Surrogate-model predictions for materials that may not exist (not calculations):

A (103)-oriented surface of Ag1 Cl1 Ga1 S4 (Imma) was studied in ML-r²SCAN, where its vacuum work function equals 5.9 eV.
Within ML-r2SCAN+U, a neutral strontium monovacancy (V(Sr)) in O1 Sr1 (Fm3̄m) (Sr-rich) is found to have a formation energy of 8.6 eV.
Within ML-r²SCAN, F4 In1 O5 Sc8 (P1) is found to have a B0 of 88 GPa.
Within ML-r²SCAN, the (101) surface of Rb4Tl2Mo3Se4S8 (Pmmn) is found to have a specific surface energy of 0.1 J m⁻².
MoS₂(0001) [P6₃/mmc] with an Ag₂SiS₃(101̄) [P2₁/c] overlayer was studied in ML-r2SCAN+rVV10 with HSE06 band edges, where its VBM of Ag₂SiS₃ relative to MoS₂ equals -0.4 eV.
Within ML-HSE06 + SOC, Cd0.5625Mg0.4375S0.375Se0.625/AlAs on AlAs(001) (remark: this method failed a lab check) is found to have a VBM of Cd₀.₅₆₂₅Mg₀.₄₃₇₅S₀.₃₇₅Se₀.₆₂₅ relative to AlAs of -0.9 eV.
the interface between Mo₃Sn and amorphous Al₂O₃ was studied in ML-r²SCAN (remark: a learned potential made the glass; this method failed a lab check), where its gate electrode EWF equals 4.2 eV.
Within ML-r²SCAN, NiGe on 6H-SiC(0001) is found to have an interfacial energy σ of 1.7 J m⁻².
Within ML-r2SCAN+rVV10, Ba1 Hf1 Zn4 (P1̄) is found to have a modulus of rigidity of 25 GPa.
Within ML-r²SCAN, Ba1 O3 Sn2 (Pnna) is found to have a static εr of 13.
Si(001) with a Zr₃Au overlayer was studied in ML-r²SCAN, where its interfacial energy σ equals -0.5 J m⁻².
A (001)-oriented surface of Mg3 Sb1 (I4/mmm) was studied in ML-r²SCAN, where its specific surface energy equals 0.5 J m⁻².